Compound, Space group, Case, Theory, Result
Cr3Mn3Se8(01-15) surface, R-3m, -, an ML model of the study of adsorption in HSE06+D4 (starting from r2SCAN's structures), H adsorption energy (HSE06+D4) -0.04 eV
Sr2ZnSn3, P63/mmc, (0001) surface, an ML model of the study of adsorption in HSE06 (starting from r2SCAN's structures), DFT-HSE06 adsorption energy of atomic hydrogen -0.29 eV
ZrSc4N5(015) surface, Immm, -, "ML-BEEF-vdW, on RPBE's structures", H adsorption energy (BEEF-vdW) 0.13 eV
Fe7Mn2HfH4(110) surface, Fmmm, -, ML-RPBE, hydrogen adsorption energy calculated with the RPBE functional -0.59 eV
Ni4H11C4S2NO3(11-23) surface, R3m, -, an ML model of the study of adsorption in HSE06 (starting from r2SCAN's structures), H2O adsorption energy (HSE06) -0.72 eV
Pd2IrNi4Co2(011) surface, P1, -, an ML model of the study of adsorption in HSE06+D4 (starting from r2SCAN's structures), C adsorption energy (HSE06+D4) 1.96 eV
Zr2HfN3(10-12) surface, P-3m1, -, an ML model of the study of adsorption in HSE06 (starting from r2SCAN's structures), DFT-HSE06 adsorption energy of atomic oxygen -0.98 eV
Mn16SiC4(20-1) surface, C2/m, -, ML-r2SCAN meta-GGA, DFT-r2SCAN CO adsorption energy -1.90 eV
Pd3Sb(111) surface, Pm-3m, -, ML-RPBE, nitrogen adsorption energy calculated with the RPBE functional 1.53 eV
Ru2RaO6(10-11) surface, P-31m, -, an ML model of the study of adsorption in HSE06 (starting from r2SCAN+rVV10's structures), DFT-HSE06 adsorption energy of atomic chlorine -0.08 eV
Be7Zn7Se10S4(010) surface, Fdd2, -, an ML model of the study of adsorption in HSE06 (starting from r2SCAN+rVV10's structures), DFT-HSE06 adsorption energy of atomic sulfur 0.72 eV
BeCa2Sb2(110) surface, I-42d, -, ML-RPBE, hydrogen adsorption energy calculated with the RPBE functional 0.16 eV
Pt2As, P-62m, (11-21) surface, ML-RPBE, oxygen adsorption energy calculated with the RPBE functional 1.39 eV
Sn4Cd4AgRh4Co3(100) surface, P-43m, -, ML-RPBE, ΔE_CO* (RPBE) -1.42 eV
In4Y(105) surface, Imma, -, ML-r2SCAN meta-GGA, r²SCAN adsorption energy of O -1.37 eV
Dy2Ge2Hg(010) surface, Cmmm, -, ML-RPBE, sulfur adsorption energy calculated with the RPBE functional -1.78 eV
Au4HfSc(010) surface, C2/m, -, ML-RPBE, nitrogen adsorption energy calculated with the RPBE functional 0.02 eV
Ir3MnMgGe(010) surface, Pca2_1, -, ML-RPBE, hydrogen adsorption energy calculated with the RPBE functional -0.69 eV
Co2SmAs2(001) surface, I4/mmm, -, an ML model of the study of adsorption in HSE06 (starting from r2SCAN+rVV10's structures), DFT-HSE06 adsorption energy of atomic oxygen -0.75 eV
Sn2NdLiO6(010) surface, Pmc2_1, -, an ML model of the study of adsorption in HSE06 (starting from r2SCAN's structures), OH adsorption energy (HSE06) 1.00 eV
ScNiAuO, P4/nmm, (001) surface, ML-RPBE, sulfur adsorption energy calculated with the RPBE functional -0.74 eV
Rh3ZnS(100) surface, Pm-3m, -, ML-RPBE, hydrogen adsorption energy calculated with the RPBE functional -0.35 eV
SnCdNa2Se2S2(001) surface, C2, -, ML-r2SCAN meta-GGA, r²SCAN adsorption energy of N 2.24 eV
Ni8Cu3Ca3(001) surface, Immm, -, ML-r2SCAN meta-GGA, DFT-r2SCAN NH3 adsorption energy -0.87 eV